Estimated by a model fitted to DFT

ML-estimated r²SCAN+rVV10 run on Rh(110) (Fm-3m) covered by ZrTe3(001) (P21/m) finished: work of separation = 2.3 J/m^2
ML-estimated r²SCAN+rVV10 run on P63/mmc NbSe2(0001) on P21/c Sr2B2O5(100) (remark: this method failed a lab check: work of separation) finished: work of separation = 0.4 J/m^2
ML-estimated r²SCAN+rVV10 run on RhTe(10-10) (P63/mmc) covered by YB6(110) (Pm-3m) finished: work of separation = 1.8 J/m^2
ML-estimated r²SCAN+rVV10 run on YN(100) (Fm-3m) covered by GeO2(10-10) (P3121) finished: work of separation = 2 J/m^2
ML-estimated r²SCAN+rVV10 run on MgTiO3(01-12) (R-3) covered by FeP2(001) (Pnnm) finished: work of separation = 1.7 J/m^2
ML-estimated r²SCAN+rVV10 run on Mg(0001) on top of VSi2(0001) (C40 structure) (remark: this method has passed no lab check, and failed one on pairs that react) finished: work of separation = 1.9 J/m^2
ML-estimated r²SCAN+rVV10 run on VIr3(110) (Pm-3m) covered by IrSi(010) (Pnma) finished: work of separation = 4.4 J/m^2
ML-estimated r²SCAN+rVV10 run on Ca(111) on top of CaO(001) (rock salt structure) (remark: this method failed a lab check: a work of adhesion's change between two substrates) finished: work of separation = 0.6 J/m^2
ML-estimated r²SCAN+rVV10 run on LiB3O5(100) (Pna21) covered by V2C(110) (Pbcn) (remark: this method failed a lab check: work of separation) finished: work of separation = 1.7 J/m^2
ML-estimated r²SCAN+rVV10 run on Sr(111) on top of YB-ended YB2(11−21) (aluminium diboride structure) (remark: this method has passed no lab check, and failed one on pairs that react) finished: work of separation = 1.6 J/m^2
ML-estimated r²SCAN+rVV10 run on PtIn2(110) (Fm-3m) covered by Pd16S7(110) (I-43m) finished: work of separation = 2.5 J/m^2
ML-estimated r²SCAN+rVV10 run on TiN(001) on top of ZnTiO3(0001) (ilmenite structure) (remark: this method failed a lab check: a work of adhesion's change between two substrates) finished: work of separation = 1 J/m^2
ML-estimated r²SCAN+rVV10 run on Pnma Nd2S3(101) on P-3m1 CaCd2As2(10-11) finished: work of separation = 0.6 J/m^2
ML-estimated r²SCAN+rVV10 run on LaBi(100) (Fm-3m) covered by W5Si3(100) (I4/mcm) finished: work of separation = 1.8 J/m^2
ML-estimated r²SCAN+rVV10 run on Pm-3m FeCo(110) on Pm-3m BaSnO3(110) (remark: this method failed a lab check: work of separation) finished: work of separation = 2.5 J/m^2
ML-estimated r²SCAN+rVV10 run on AgTcO4(001) (I41/a) covered by Pd7Se4(100) (P21212) (remark: this method failed a lab check: work of separation) finished: work of separation = 0.9 J/m^2
ML-estimated r²SCAN+rVV10 run on LiGa(111) (Fd-3m) covered by NbC(100) (Fm-3m) finished: work of separation = 1.2 J/m^2
ML-estimated r²SCAN+rVV10 run on Pt(100) (Fm-3m) covered by V3B4(110) (Immm) finished: work of separation = 4.8 J/m^2
ML-estimated r²SCAN+rVV10 run on K2PdCl4(100) (P4/mmm) covered by NaHoS2(0001) (R-3m) finished: work of separation = 0.7 J/m^2
ML-estimated r²SCAN+rVV10 run on P63/mmc Be(0001) on R-3 MgPSe3(0001) (remark: this method failed a lab check: work of separation) finished: work of separation = 0.2 J/m^2
ML-estimated r²SCAN+rVV10 run on LiBr(100) (Fm-3m) covered by BaHCl(101) (P4/nmm) finished: work of separation = 0.3 J/m^2
ML-estimated r²SCAN+rVV10 run on CoGe2(111) (Cmce) covered by La2BiO2(101) (I4/mmm) finished: work of separation = 1.3 J/m^2
ML-estimated r²SCAN+rVV10 run on Fm-3m HoAs(100) on Pnnm Pd2B(010) finished: work of separation = 1.8 J/m^2
ML-estimated r²SCAN+rVV10 run on Ni(001) on top of MoB(110) (α-MoB structure) (remark: this method has passed no lab check, and failed one on pairs that react) finished: work of separation = 4.3 J/m^2
ML-estimated r²SCAN+rVV10 run on P63/mmc Zr(0001) on Pnma ZrPtGe(100) finished: work of separation = 3.9 J/m^2
ML-estimated r²SCAN+rVV10 run on ScNi2(100) (Fd-3m) covered by Nb5Si3(100) (I4/mcm) finished: work of separation = 4.1 J/m^2
ML-estimated r²SCAN+rVV10 run on Ba2ZrO4(001) (I4/mmm) covered by Ni3Se2(10-11) (R32) (remark: this method failed a lab check: work of separation) finished: work of separation = 0.9 J/m^2
ML-estimated r²SCAN+rVV10 run on LaTaO4(100) (P21/c) covered by CuInSe2(110) (I-42d) finished: work of separation = 0.7 J/m^2
ML-estimated r²SCAN+rVV10 run on Cmc21 Cs2Se3(110) on R-3m Ba2PCl(0001) finished: work of separation = 0.4 J/m^2
ML-estimated r²SCAN+rVV10 run on Pmmn RuB2(110) on Pnma PrScO3(100) (remark: this method failed a lab check: work of separation) finished: work of separation = 2 J/m^2
ML-estimated r²SCAN+rVV10 run on Nb(100) (Im-3m) covered by Ti6Ge5(110) (Ibam) finished: work of separation = 4.2 J/m^2
ML-estimated r²SCAN+rVV10 run on TbNiSb(110) (F-43m) covered by HfS3(001) (P21/m) finished: work of separation = 1.3 J/m^2